# Learned estimates of DFT results for materials that may not exist (not first-principles results)

ε-GaSe (0001)/ZnSe (100) heterointerface by ML-r2SCAN+rVV10 with HSE06 band edges => valence band offset (GaSe relative to ZnSe) -0.40 eV
Rb₂PdF₆ [Fm3̄m, no. 225] by ML-r2SCAN+rVV10 => conduction-band effective mass 3.2 m_e
NaMnVO₄(110) surface [Pnma, no. 62] by ML-r2SCAN+U+rVV10 => IP 5.59 eV
BaZnOSe [P63mc], (10-10) surface by ML-r2SCAN+rVV10 => IP 4.73 eV
Ni₃RhSi₈(111) surface [Pm3̄m, no. 221] by ML-r²SCAN => work function Φ 4.76 eV
GeSbS₄ [P2/m, no. 10] by ML-r2SCAN+rVV10 => plasma frequency ωp 2.71 eV
ScB₃S₆ [P1̄, no. 2] by ML-HSE06 => predicted electronic band gap 2.58 eV
SrErCuS₃(150) surface [Cmcm, no. 63], from the bulk band edges by ML-HSE06 (remark: 4f levels left out) => IP 5.56 eV
amorphous Ti9In8Sb83 by ML-r²SCAN (remark: a learned potential made the glass) => static k value 33.7
Ba₄Ta₂O₉ (101̄0)/SrNb₂O₆ (010) heterointerface by ML-r2SCAN+rVV10 with HSE06 band edges => valence band offset (Ba₄Ta₂O₉ relative to SrNb₂O₆) 1.09 eV
K₂HgF₄ [P2₁/c, no. 14], at 300 K by ML-r²SCAN => isotopically pure lattice thermal conductivity 0.93 W m-1 K-1
IrSiS₃ bilayer by ML-r2SCAN+rVV10 (remark: this method failed a lab check) => work of separation W_sep 0.316 J m⁻²
Sc2In2SiGeTe5 [P21], (100) surface by ML-r²SCAN => IP 4.61 eV
Fe2CoBi3Sb6Rh3 [R-3m] by ML-r²SCAN => B0 96 GPa
Al (001)/Bi₂O₃ (1̄01) stack by ML-r2SCAN+rVV10 with HSE06 band edges => electron injection barrier 1.07 eV
TlBe₂(CrO₃)F₂(011̄2) surface [R32, no. 155] by ML-r²SCAN => E_surf 0.79 J m⁻²